# ML estimates for known or invented materials (not first-principles results)

Q: What does ML-DFT-r2SCAN give for Sr5In6 in Immm, #71?
A: The average interband dielectric loss factor ε″ over the 800–2500 nm band is 31.

Task: estimate the ML-DFT-r2SCAN result for BaLaRh4 in F-43m, #216.
Answer: average interband dielectric loss factor ε″ over the 800–2500 nm band 49

Task: estimate the ML-DFT-r2SCAN result for BaMg2NiGa in P4/mmm, #123.
Answer: average interband dielectric loss factor ε″ over the 800–2500 nm band 16

Task: estimate the ML-DFT-r2SCAN result for SrOsInP in P4/nmm, #129.
Answer: average interband dielectric loss factor ε″ over the 800–2500 nm band 22

Task: estimate the ML-DFT-r2SCAN result for Y4Mg2Ta3In5 in Amm2, #38.
Answer: average interband dielectric loss factor ε″ over the 800–2500 nm band 37

Task: estimate the ML-DFT-r2SCAN result for Mg3NiGa2Zn3 in P-62m, #189.
Answer: average interband dielectric loss factor ε″ over the 800–2500 nm band 45

Q: What does ML-DFT-r2SCAN give for ZrNi2Al in P4/mmm, #123?
A: The average interband dielectric loss factor ε″ over the 800–2500 nm band is 27.

Task: estimate the ML-DFT-r2SCAN result for Ti2Mn9Al4Zn2Ir in P4/mmm, #123.
Answer: average interband dielectric loss factor ε″ over the 800–2500 nm band 36

Q: What does ML-DFT-r2SCAN give for YTiAl in Imma, #74?
A: The average interband dielectric loss factor ε″ over the 800–2500 nm band is 35.

Q: What does ML-DFT-r2SCAN give for Sr7CaEu14Er2V16 in P4mm?
A: The average interband dielectric loss factor ε″ over the 800–2500 nm band is 32.

Task: estimate the ML-DFT-r2SCAN result for ZrAl5GaCuNi3Au in F-43m, #216.
Answer: average interband dielectric loss factor ε″ over the 800–2500 nm band 31

Q: What does ML-DFT-r2SCAN give for Y3CrNi3Zn2 in Amm2, #38?
A: The average interband dielectric loss factor ε″ over the 800–2500 nm band is 42.

Q: What does ML-r²SCAN+rVV10 give for Sr2MgN in Cmcm, #63?
A: The average interband dielectric loss factor ε″ over the 800–2500 nm band is 11.

Task: estimate the ML-DFT-r2SCAN result for Mg3ZnGa3 in Cmmm.
Answer: average interband dielectric loss factor ε″ over the 800–2500 nm band 48

Task: estimate the ML-DFT-r2SCAN result for La5CaGa6 in Cmmm, #65.
Answer: average interband dielectric loss factor ε″ over the 800–2500 nm band 35

Q: What does ML-DFT-r2SCAN give for SrTaNb in Imma, #74?
A: The average interband dielectric loss factor ε″ over the 800–2500 nm band is 39.